Surrogate-model predictions

{"formula": "β-Si3N4", "case": "phosphorus substitutional on nitrogen neighboring vanadium at an interstitial site", "xc": "ML-estimated HSE06 hybrid DFT", "E_bind ((P(N)-vanadium(i))′ formed from P(N)^{×} + vanadium(i)′, energy released on pairing) [eV]": 1.14}
{"formula": "Ge", "case": "Sn(Ge)–Be(i) complex", "xc": "ML-predicted HSE06 hybrid DFT", "E_bind (E_F at the VBM, energy released on pairing) [eV]": 0.04}
{"formula": "ZnO", "case": "C(Zn)–Zr(Zn) complex", "xc": "estimated HSE06 hybrid DFT", "E_bind ((C(Zn)-Zr(Zn))^{••} formed from C(Zn)^{×} + Zr(Zn)^{••}, energy released on pairing) [eV]": 0.85}
{"formula": "GeO2", "sg": "P3121", "case": "C migration by the interstitial mechanism, α-quartz, charge -2", "xc": "ML-predicted r2SCAN meta-GGA", "migration barrier [eV]": 1.75}
{"formula": "3C-SiC", "sg": "F-43m", "case": "C on Si's site next to Zn on C's site", "xc": "estimated HSE06 hybrid DFT", "E_bind ((C(Si)-Zn(C))′′ formed from C(Si)^{×} + Zn(C)′′, energy released on pairing) [eV]": 1.49}
{"formula": "corundum (Al2O3)", "case": "Cu(Al)–Ti(Al) complex", "xc": "estimated HSE06 hybrid DFT", "E_bind (neutral defects, energy released on pairing) [eV]": 3.36}
{"formula": "rutile TiO2", "case": "V(Ti)–Cr(i) complex", "xc": "ML-predicted HSE06 hybrid DFT", "remark": "shallow levels aren't counted", "(1−/2−) double acceptor level below the conduction band [eV]": 1.15}
{"formula": "ZrN", "sg": "Fm-3m", "case": "K migration by the vacancy mechanism, rock-salt, on N's site, paired with a vacancy of N", "xc": "ML-predicted r2SCAN meta-GGA", "migration barrier [eV]": 3.26}
{"formula": "2H-WSe2", "case": "Ca(W)–Sn(W) complex", "xc": "surrogate HSE06 hybrid DFT", "E_bind ((Ca(W)-Sn(W))′′′ formed from Ca(W)′′ + Sn(W)′, energy released on pairing) [eV]": -0.41}
{"formula": "ferroelectric orthorhombic HfO2", "case": "Si(Hf)–Co(i) complex", "xc": "surrogate HSE06 hybrid DFT", "E_bind ((Si(Hf)-Co(i))′′ formed from Si(Hf)′′ + Co(i)^{×}, energy released on pairing) [eV]": 1.32}
{"formula": "GaN", "case": "Te(N)–Y(Ga) complex", "xc": "surrogate HSE06 hybrid DFT", "E_bind (neutral defects, energy released on pairing) [eV]": -0.02}
{"formula": "Si", "case": "As(Si)–Pd(Si) complex", "xc": "ML-predicted HSE06 hybrid DFT", "E_bind (neutral defects, energy released on pairing) [eV]": 1.06}